Estimated by a model fitted to DFT

Formula  Space group  System  Method  Remark  Result
α-quartz SiO2  -  Hf on the Si site paired with a Fe interstitial  surrogate HSE06  shallow levels aren't counted  transition level above valence band (0/-1) 7.31 eV
monoclinic Ga2O3  -  Na at an interstitial site paired with As occupying one O site at nearest-neighbour distance  estimated HSE06  shallow levels aren't counted  transition level above valence band (+6/+4) 0.74 eV
alpha-Al2O3  R-3c  O interstitial beside C substituting for O  surrogate HSE06  -  energy released by the reaction C_O(+1) + O_i(0) → C_O–O_i(+1) 3.76 eV
Sc2O3  -  interstitial Be atoms carrying total charge +2, bixbyite  ML-r2SCAN  -  rate-limiting migration barrier 1.55 eV
monoclinic HfO2  -  first-neighbour pair formed by P substituting for Hf and one F atom in an interstitial position  surrogate HSE06  shallow levels aren't counted  location of ε(-2/-4) above the valence band edge 5.31 eV
h-BN  P63/mmc  interstitial Fe beside Cu substituting for B  ML-HSE06  -  Fermi-level-dependent binding energy at the valence band's top 1.86 eV
SiC  -  Mo_Si–V_Si complex [+1], 4H  ML-estimated r2SCAN  -  migration energy 5.42 eV
baddeleyite (ZrO2)  -  extra, interstitial nickel atom beside tungsten in place of one zirconium atom  ML-HSE06  shallow levels aren't counted  ε(+3/+2) referenced to the valence band edge 2.52 eV